Within ML-r2SCAN meta-GGA, amorphous As82Mg18 oxynitride with 10% N (remark: a learned potential made the glass) is found to have a formation energy of -1.9 eV atom⁻¹.

Zr8Hf7GeO4 (space group Cm, monoclinic) was studied in ML-DFT (PBEsol), where its shear modulus equals 73 GPa.

C6H10AgN2O6Se (space group P-1, triclinic) was studied in ML-r2SCAN+rVV10, where its average electron effective mass equals 6 m0.

Within ML-r2SCAN+rVV10 with HSE06 band edges, Tl(0001) on a rock salt-type LiF(110) substrate is found to have an n-type Schottky barrier height of 5.7 eV.

Within ML-r2SCANh, CaMg3C4N8 (space group P4/mmm) is found to have a static dielectric constant of 10.

Within ML-r2SCAN meta-GGA, a (221) slab of Ga3CoYGe (space group Cmcm, orthorhombic) is found to have a workfunction of 4.1 eV.

amorphous In79As19Zr2 oxide was studied in ML-r2SCAN+rVV10 (remark: a learned potential made the glass), where its Young's modulus equals 99 GPa.

TaInCl3 (space group R-3, rhombohedral) was studied in ML-r2SCAN meta-GGA, where its shear modulus equals 6 GPa.

Within ML-r2SCAN with hybrid band edges, amorphous Ga0.9Sr0.1O1.45 on monolayer MoS2 (remark: a learned potential made the glass; this method failed a lab check) is found to have a conduction-band offset ΔEc (insulator relative to the semiconductor) of 0.7 eV.

Within an ML model of the study of a defect (r2SCAN, against HSE06's band edges), Mg on Cu's site in Cu2ZnGeTeS3 (space group Cm) (remark: further charges may be stable) is found to have a mid-gap defect formation energy in the most favourable chemical-potential limit of 0.9 eV.

Rh4V3Hf (space group P1, triclinic) was studied in ML-r2SCAN meta-GGA, where its formation enthalpy equals -0.5 eV atom⁻¹.

amorphous Si25Ta9Te24Se42 was studied in ML-r2SCAN+rVV10 (remark: a learned potential made the glass), where its Young's modulus equals 17 GPa.

The (101) surface of Ga2GeS (space group I-42d) was studied in ML-r2SCAN+rVV10, where its surface energy γ equals 0.9 J/m2.

A (0001) slab of GeBiTe2I (space group P321, trigonal) was studied in ML-r2SCAN+rVV10, where its surface energy γ equals 0.1 J/m2.

Within ML-r2SCAN meta-GGA, Ga3NaSe5 (space group P21/c, monoclinic) is found to have a static dielectric constant of 11.

In0.5Al0.0625Ga0.4375As/Al0.75Ga0.25Sb on GaSb(001) was studied in ML-HSE06+SOC (remark: this method failed a lab check), where its CBM of the second layer relative to the first layer equals 1.2 eV.

Within ML-r2SCAN meta-GGA, Sn3Ag10Te7Se6 (space group P-31m, trigonal) is found to have a shear modulus of 13 GPa.

HgErRbTe3 (space group Cmcm, orthorhombic) was studied in ML-r2SCAN meta-GGA, where its static dielectric constant equals 15.

WNiCd2O6 (space group R3, rhombohedral) (300 K) was studied in ML-r2SCAN+U, where its κL (isotopically pure) equals 4 W/mK.

Within ML-r2SCAN meta-GGA, Al24Ga7AsN32 (space group Cm, monoclinic) is found to have a formation enthalpy of -1.3 eV atom⁻¹.

The (Mg_Al + Al_Mg) defect complex in AlMgY3 (space group Cmcm, orthorhombic) (charge: 0) was studied in ML-r2SCAN meta-GGA, where its formation energy of a close antisite pair equals 0.2 eV.

Within ML-r2SCAN+rVV10, the (010) surface of CdSe2O2N2H6I2 (space group P-1) is found to have an IP of 5.8 eV.

W3S4 (space group Cm, monoclinic) was studied in ML-r2SCAN meta-GGA, where its shear modulus equals 64 GPa.

P6/mmm ThNi2(10-10) on I-42d ZnSnSb2(110) was studied in ML-r2SCAN+rVV10 (remark: this method failed a lab check), where its ideal work of separation (W_sep) equals 2.7 J/m2.